| compound | functional | unrelaxed work of separation W_sep [J/m^2] |
|---|---|---|
| ML α-In2Se3 (octahedral In down) on a 1T-TaS2 electrode | ML-r²SCAN+rVV10 | 0.26 |
| ML PdS2 on a Ta (111) electrode | ML-r²SCAN+rVV10 | 7.24 |
| ML BiOCl on a Mo (110) electrode | ML-r²SCAN+rVV10 | 0.89 |
| ML h-BN on a Pt (100) electrode | ML-r²SCAN+rVV10 | 0.52 |
| ML PtSe2 on a VN (100) electrode | ML-r²SCAN+rVV10 | 0.81 |
| ML MoS2 on a Ru (0001) electrode | ML-r²SCAN+rVV10 | 1.71 |
| ML GeSe on a NiAl (110) electrode | ML-r²SCAN+rVV10 | 1.50 |
| ML α-In2Se3 (tetrahedral In down) on a Ni (111) electrode | ML-r²SCAN+rVV10 | 1.28 |
| monolayer GaSe on RhTe2 | ML-r²SCAN+rVV10 | 0.26 |
| ML GaSe on a Ni (111) electrode | ML-r²SCAN+rVV10 | 0.93 |
| ML ZrSe2 on a RhTe2 electrode | ML-r²SCAN+rVV10 | 0.30 |
| monolayer GaSe on Ta2Se | ML-r²SCAN+rVV10 | 0.28 |